Learned estimates of DFT results (not calculations).

[ML-r²SCAN+U shifted to the HSE06 gap] FeErF5 in C2/c: ideal solar cell efficiency for a 0.5 μm thick absorber with direct absorption only = 0.0 %
[ML-r²SCAN+rVV10 shifted to the HSE06 gap] AuAgBr2 in P2/c: ideal solar cell efficiency for a 0.5 μm thick absorber with direct absorption only = 3.7 %
[ML-r²SCAN shifted to the HSE06 gap] AlCdLa3S7 in P63: ideal solar cell efficiency for a 0.5 μm thick absorber with direct absorption only = 1.2 %
[ML-r²SCAN+U shifted to the HSE06 gap] B6GeO12 in P-1: ideal solar cell efficiency for a 0.5 μm thick absorber with direct absorption only = 0.2 %
[ML-r²SCAN shifted to the HSE06 gap] RbKSnO3 in C2/c: ideal solar cell efficiency for a 0.5 μm thick absorber with direct absorption only = 0.2 %
[ML-r²SCAN shifted to the HSE06 gap] SnTiCa2O6 in C2/m: ideal solar cell efficiency for a 0.5 μm thick absorber with direct absorption only = 0.0 %
[ML-r²SCAN shifted to the HSE06 gap] Ca3GeO5 in R3m: ideal solar cell efficiency for a 0.5 μm thick absorber with direct absorption only = 0.2 %
[ML-r²SCAN shifted to the HSE06 gap] Fe2CoLi3O6 in C2/m: ideal solar cell efficiency for a 0.5 μm thick absorber with direct absorption only = 1.5 %
[ML-r²SCAN shifted to the HSE06 gap] AgGdMgCl6 in P-6: ideal solar cell efficiency for a 0.5 μm thick absorber with direct absorption only = 0.0 %
[ML-r²SCAN shifted to the HSE06 gap] BaCaSi in F-43m: ideal solar cell efficiency for a 0.5 μm thick absorber with direct absorption only = 25.1 %
[ML-r²SCAN shifted to the HSE06 gap] Rb2SnP2O7 in P21/c: ideal solar cell efficiency for a 0.5 μm thick absorber with direct absorption only = 0.0 %
[ML-r²SCAN+rVV10 shifted to the HSE06 gap] B8H10K4O13 in C2: ideal solar cell efficiency for a 0.5 μm thick absorber with direct absorption only = 0.0 %
[ML-r²SCAN+rVV10 shifted to the HSE06 gap] Se7H12Li2O11S in P-1: ideal solar cell efficiency for a 0.5 μm thick absorber with direct absorption only = 0.2 %
[ML-r²SCAN shifted to the HSE06 gap] Ti3PtBa4O12 in P3m1: ideal solar cell efficiency for a 0.5 μm thick absorber with direct absorption only = 0.7 %
[ML-r²SCAN+rVV10 shifted to the HSE06 gap] C7H9InIN in P-3m1: ideal solar cell efficiency for a 0.5 μm thick absorber with direct absorption only = 0.5 %
[ML-r²SCAN+rVV10 shifted to the HSE06 gap] C6H4CsNO3 in P21/c: ideal solar cell efficiency for a 0.5 μm thick absorber with direct absorption only = 0.9 %
[ML-r²SCAN shifted to the HSE06 gap] ZnTi4Mg2SrO12 in P-31c: ideal solar cell efficiency for a 0.5 μm thick absorber with direct absorption only = 0.1 %
[ML-r²SCAN shifted to the HSE06 gap] Cu2BiAgF8 in I422: ideal solar cell efficiency for a 0.5 μm thick absorber with direct absorption only = 0.3 %
[ML-r²SCAN shifted to the HSE06 gap+SOC] IrDyCl6 in C2/m: ideal solar cell efficiency for a 0.5 μm thick absorber with direct absorption only = 1.5 %
[ML-r²SCAN shifted to the HSE06 gap] CaGa2O7Bi2 in R32: ideal solar cell efficiency for a 0.5 μm thick absorber with direct absorption only = 0.0 %
[ML-r²SCAN+rVV10 shifted to the HSE06 gap] AgRb4Br5 in I4: ideal solar cell efficiency for a 0.5 μm thick absorber with direct absorption only = 0.0 %
[ML-r²SCAN+rVV10 shifted to the HSE06 gap] CrTlC2Se4S3 in C2: ideal solar cell efficiency for a 0.5 μm thick absorber with direct absorption only = 13.9 %
[ML-r²SCAN shifted to the HSE06 gap] ordered In0.25Al0.75Sb in P-43m: ideal solar cell efficiency for a 0.5 μm thick absorber with direct absorption only = 22.9 %
[ML-r²SCAN+rVV10 shifted to the HSE06 gap] SnCa2I6 in R-3m: ideal solar cell efficiency for a 0.5 μm thick absorber with direct absorption only = 1.6 %